Approximate values: calculated results with some random noise added.

[approximate HSE06 + SOC] The conduction band offset (Al$_{0.125}$Ga$_{0.875}$Sb relative to GaSb) for the GaSb–AlGaSb (Al content 12.5%) heterointerface on a (001) Al$_{0.4375}$Ga$_{0.5625}$Sb substrate is about 0.05 eV.
The approximate HSE06 + SOC number for the conduction band offset (In$_{0.125}$Ga$_{0.875}$N relative to GaN) of the GaN–InGaN (In content 12.5%) heterointerface on a (10$\bar{1}$0) GaN substrate is about -0.36 eV.
[approximate HSE06 + SOC] The conduction band offset (Ge relative to Si$_{0.5}$Ge$_{0.5}$) for the SiGe (Ge content 50%)–Ge heterointerface on a (110) Si$_{0.875}$Sn$_{0.125}$ substrate is about 0.19 eV.
Approximate dielectric-dependent hybrid + SOC puts the conduction band offset (β-Al$_{0.75}$Ga$_{1.25}$O$_3$ relative to β-Al$_{0.75}$In$_{0.25}$GaO$_3$) for the β-Al$_{0.75}$In$_{0.25}$GaO$_3$–β-(Al$_{0.375}$Ga$_{0.625}$)$_2$O$_3$ heterointerface on a ($\bar{2}$01) β-Al$_{0.75}$In$_{0.25}$GaO$_3$ substrate at 0.08 eV.
